orthorhombic As2O5 in Pnna was studied in ML-HSE06, where its estimated band gap equals 3.70 eV.